* crystalline AuNb on amorphous ZrO2, with 7 O/nm² at the interface: ML-r2SCAN (remark: a learned potential made the glass; this method failed a lab check) effective work function 4.30 eV
* Al3Ru on amorphous SiO2: ML-r2SCAN (remark: a learned potential made the glass; this method failed a lab check) effective work function 3.92 eV
* crystalline Ir3Ag on amorphous Al2O3: ML-r2SCAN (remark: a learned potential made the glass; this method failed a lab check) effective work function 5.10 eV
* crystalline TaHfC2 on amorphous HfO2: ML-r2SCAN (remark: a learned potential made the glass; this method failed a lab check) effective work function 3.88 eV
* Ni3Bi on amorphous SiO2: ML-r2SCAN (remark: a learned potential made the glass; this method failed a lab check) effective work function 4.08 eV
* Cr3Pb on amorphous SiO2: ML-r2SCAN (remark: a learned potential made the glass; this method failed a lab check) effective work function 4.22 eV
* ZnHf on amorphous HfO2: ML-r2SCAN (remark: a learned potential made the glass; this method failed a lab check) effective work function 3.57 eV
* Tl3Cu on amorphous HfO2, with 4.5 O/nm² at the interface: ML-r2SCAN (remark: a learned potential made the glass; this method failed a lab check) effective work function 4.89 eV
* Pb3Si on amorphous SiO2: ML-r2SCAN (remark: a learned potential made the glass; this method failed a lab check) effective work function 3.92 eV
* largely disordered Sc3Os on amorphous ZrO2, with 2 O/nm² at the interface: ML-r2SCAN (remark: a learned potential made the glass; this method failed a lab check) effective work function 3.46 eV
* crystalline W3Ta on amorphous ZrO2: ML-r2SCAN (remark: a learned potential made the glass; this method failed a lab check) effective work function 3.90 eV
* HfLu on amorphous HfO2, with 2 O/nm² at the interface: ML-r2SCAN (remark: a learned potential made the glass; this method failed a lab check) effective work function 3.37 eV